Crystal & Symmetry & Theory & Remark & Result \\
\hline
C11 Cr14 Ga5 Mo7 & P2_1/m & ML-r²SCAN & - & shear modulus G 125 GPa \\
Re(0001) on KCl(110) (rock salt structure) & - & ML-r2SCAN+rVV10 with HSE06 band edges & - & n-type Schottky barrier 2.49 eV \\
interface between TiIr and β-Ga2O3(001) & - & ML-r2SCAN with HSE06 band edges & this method failed a lab check & n-type Schottky barrier 0.01 eV \\
non-crystalline 92.5WO3–7.5In2O3 (mol%) & - & ML-r2SCAN+rVV10 & a learned potential made the glass & density ρ 5.54 g/cm3 \\
Al2 C3 Dy3 O3 Tb1(10-12) surface & P6_3mc & ML-r²SCAN & 4f levels left out & ionisation energy 3.30 eV \\
bilayer LiB(OH)4 & - & ML-r2SCAN+rVV10 & this method failed a lab check & work of separation W_sep 0.574 J m-2 \\
Ca4 Cu2 N1 Pt8 & P-6m2 & ML-r²SCAN & - & ωp 3.40 eV \\
Co1 Pt3 & I4/mmm & ML-r²SCAN & - & ωp 5.74 eV \\